Learned estimates of DFT results for materials that may not exist

At the ML-HSE06 hybrid DFT level, Ba3SrC4O12 in P1 shows an estimated band gap with spin-orbit coupling of 6.5 eV. According to ML-r2SCAN meta-GGA, Sr3Au3Zn in C2/m has an estimated band gap with spin-orbit coupling of 0.0 eV. According to ML-HSE06 hybrid DFT, K3PtHSe2O6Cl2 in Cmc21 has an estimated band gap with spin-orbit coupling of 3.9 eV. At the ML-HSE06 hybrid DFT level, LiBiTeSe in R3m shows an estimated band gap with spin-orbit coupling of 0.8 eV.